{"compound": "S0.65Ga0.2Ge0.15 glass", "method": "ML-r2SCAN+D3", "remark": "a learned potential made the glass", "predicted E_gap (excl. tail states) [eV]": 2.2}
{"compound": "amorphous Si70Y30 oxide", "method": "ML-r²SCAN", "remark": "a learned potential made the glass", "predicted electronic band gap taking tail states into account [eV]": 4.7}
{"compound": "amorphous Al58Si42 oxide", "method": "ML-HSE06", "remark": "a learned potential made the glass", "predicted electronic band gap taking tail states into account [eV]": 5.6}
{"compound": "Al0.64Sc0.36O1.5 glass", "method": "ML-HSE06", "remark": "a learned potential made the glass", "predicted electronic band gap taking tail states into account [eV]": 5.3}
{"compound": "amorphous Si55Mo45 oxide", "method": "ML-HSE06", "remark": "a learned potential made the glass", "predicted electronic band gap taking tail states into account [eV]": 4.3}
{"compound": "amorphous As78Mg22 oxynitride with 21% N", "method": "ML-r²SCAN", "remark": "a learned potential made the glass", "predicted electronic band gap taking tail states into account [eV]": 2.7}
{"compound": "amorphous As32Si16S52", "method": "ML-HSE06", "remark": "a learned potential made the glass", "predicted E_gap (excl. tail states) [eV]": 2.8}
{"compound": "S0.82As0.14Ga0.04 glass", "method": "ML-r2SCAN+D3", "remark": "a learned potential made the glass", "predicted E_gap (excl. tail states) [eV]": 2.0}